{"formula": "LiCd2BSe4", "sg": "I-4", "xc": "ML-r²SCAN", "cohesive energy [eV/atom]": 3.18}
{"formula": "OsSi2 (osmium disilicide)", "sg": "Cmce", "xc": "ML-r²SCAN", "cohesive energy [eV/atom]": 6.24}
{"formula": "KPd2Cu3", "sg": "P6/mmm", "xc": "ML-r²SCAN", "cohesive energy [eV/atom]": 3.51}
{"formula": "RhTe3", "sg": "Im-3", "xc": "ML-r²SCAN", "cohesive energy [eV/atom]": 3.36}
{"formula": "Be3TiSe5", "sg": "P21/m", "xc": "ML-r2SCAN+rVV10", "cohesive energy [eV/atom]": 4.30}
{"formula": "Ac2YbAlBr3", "sg": "P4/mmm", "xc": "ML-r2SCAN+rVV10", "cohesive energy [eV/atom]": 4.16}
{"formula": "LiW4O12", "sg": "C2/m", "xc": "ML-r²SCAN", "cohesive energy [eV/atom]": 6.30}
{"formula": "La2Si2V", "sg": "C2/m", "xc": "ML-r²SCAN", "cohesive energy [eV/atom]": 5.01}
{"formula": "Nb3In4Fe21C4N6", "sg": "Pm-3m", "xc": "ML-r²SCAN", "cohesive energy [eV/atom]": 4.94}
{"formula": "Pa2O4Te", "sg": "R-3m", "xc": "ML-r²SCAN", "cohesive energy [eV/atom]": 7.03}
{"formula": "KNpO2(GeO3)3", "sg": "C2/c", "xc": "ML-r²SCAN", "cohesive energy [eV/atom]": 5.00}
{"formula": "Li4La3Ho2Br2F17", "sg": "I-4", "xc": "ML-r²SCAN", "cohesive energy [eV/atom]": 5.49}
{"formula": "Zr3PdZn8", "sg": "R3m", "xc": "ML-r²SCAN", "cohesive energy [eV/atom]": 3.08}
{"formula": "La5ZnGa3Sb", "sg": "P4/mmm", "xc": "ML-r²SCAN", "cohesive energy [eV/atom]": 3.92}
{"formula": "Sc7GaCo2Ge3", "sg": "P4mm", "xc": "ML-r²SCAN", "cohesive energy [eV/atom]": 4.61}
{"formula": "LaMg3Ga5Se6O6", "sg": "Cm", "xc": "ML-r²SCAN", "cohesive energy [eV/atom]": 4.48}
{"formula": "LaGdH2Br4", "sg": "P-6m2", "xc": "ML-r2SCAN+rVV10", "cohesive energy [eV/atom]": 4.20}
{"formula": "Rh3SbTe", "sg": "Pmc2_1", "xc": "ML-r²SCAN", "cohesive energy [eV/atom]": 4.56}
{"formula": "AgLa4GaS8", "sg": "Pm", "xc": "ML-r2SCAN+rVV10", "cohesive energy [eV/atom]": 5.41}
{"formula": "Na2Mg2USe6", "sg": "C2/m", "xc": "ML-r²SCAN", "cohesive energy [eV/atom]": 3.76}
{"formula": "CsCa4Sb2P", "sg": "P4/mmm", "xc": "ML-r2SCAN+rVV10", "cohesive energy [eV/atom]": 3.43}
{"formula": "CoPd2In", "sg": "P-6m2", "xc": "ML-r²SCAN", "cohesive energy [eV/atom]": 4.01}
{"formula": "In3Zn2", "sg": "Immm", "xc": "ML-r²SCAN", "cohesive energy [eV/atom]": 1.95}
{"formula": "Sc3La4", "sg": "I-43d", "xc": "ML-r²SCAN", "cohesive energy [eV/atom]": 3.94}
{"formula": "GeTaO3(AsO4)", "sg": "P2_1", "xc": "ML-r2SCAN+rVV10", "cohesive energy [eV/atom]": 5.65}
{"formula": "C32H34Y2O2S2", "sg": "C2/m", "xc": "ML-r2SCAN+rVV10", "cohesive energy [eV/atom]": 5.03}
{"formula": "TiIrRhAl", "sg": "F-43m", "xc": "ML-r²SCAN", "cohesive energy [eV/atom]": 6.28}
{"formula": "Ru5Ga3", "sg": "Amm2", "xc": "ML-r²SCAN", "cohesive energy [eV/atom]": 5.15}
{"formula": "Ba2YB3O8", "sg": "P4/mmm", "xc": "ML-r²SCAN", "cohesive energy [eV/atom]": 6.62}
{"formula": "LiAg2Bi2", "sg": "I4/mmm", "xc": "ML-r²SCAN", "cohesive energy [eV/atom]": 2.42}
{"formula": "LuRhO3", "sg": "R3c", "xc": "ML-r2SCAN+rVV10", "cohesive energy [eV/atom]": 6.19}
{"formula": "Rb3WN3", "sg": "Cmcm", "xc": "ML-r²SCAN", "cohesive energy [eV/atom]": 4.06}